The ML-estimated atomic volume of K2GaP2S7 (space group C2/m) is 26.0 Å³.

For the model, HfTa2 gets an ML-estimated modulus of compression of 130 GPa.

Room-temperature ML-estimated electron effective mass of Sb3Se4: 0.293 m_e

RbIn0.5Ga0.5Sb4 datasheet
ML-estimated room-temperature thermal conductivity (typ.): 1.01 W/(m K)

Yes — the room-temperature ML-estimated volume per atom of LiFeCl4 is 23 Å³.

Typical ML-estimated Young's modulus E of Pt3.24Rh0.76: 158 GPa

ML-estimated band gap of ZrSn2S9 is 1.9 electron-volts at RT.

Here we consider Ba2Hg2Sb2O, which has an ML-estimated shear modulus of 21.2 GPa.